Ag(001) on MgF2(101) (rutile structure) was studied in ML-r2SCAN+rVV10 (remark: this method failed a lab check), where its work of separation (WoS) equals 0.46 J/m2.